Machine-learning estimates, not calculations

With ML-DFT-HSE06, we obtain for substitutional Al on the Zr site adjacent to substitutional Sr on the Hf site (Al_Zr–Sr_Hf) in ZrHfO₄ in No. 7 (an ordered alloy) (remark: shallow levels aren't counted) a transition level below conduction band (+1/0) of 4.85 eV.

Calculations on substitutional Se on the O site adjacent to interstitial H (Se_O–Hᵢ) in rutile GeO₂ with ML-estimated DFT-HSE06 (remark: shallow levels aren't counted) yield a transition level below conduction band (+3/+2) of 3.26 eV.

With ML-estimated DFT-HSE06, we obtain for substitutional O on the As site adjacent to interstitial Co (O_As–Coᵢ) in GaAs (remark: shallow levels aren't counted) a transition level below conduction band (+2/0) of 0.91 eV.

Calculations on substitutional Al on the Zr site adjacent to a Zr-site vacancy (Al_Zr–V_Zr) in m-ZrO₂ with ML-predicted DFT-HSE06 (remark: shallow levels aren't counted) yield a transition level below conduction band (-3/-5) of 2.9 eV.

Calculations on Ag on Be's site next to C on Be's site in wurtzite BeO in P63mc with surrogate DFT-HSE06 (remark: shallow levels aren't counted) yield a transition level below conduction band (+2/+1) of 8.33 eV.

Calculations on interstitial Cu adjacent to interstitial H (Cuᵢ–Hᵢ) in low quartz (SiO₂) with estimated DFT-HSE06 (remark: shallow levels aren't counted) yield a transition level below conduction band (+3/+2) of 7.11 eV.

Calculations on substitutional As on the O site adjacent to substitutional Ta on the Zn site (As_O–Ta_Zn) in ZnO with ML-DFT-HSE06 (remark: shallow levels aren't counted) yield a transition level below conduction band (+2/+1) of 0.27 eV.

With estimated DFT-HSE06, we obtain for substitutional Sb on the Sn site adjacent to substitutional Sr on the Sn site (Sb_Sn–Sr_Sn) in rutile SnO₂ (remark: shallow levels aren't counted) a transition level below conduction band (+2/+1) of 2.81 eV.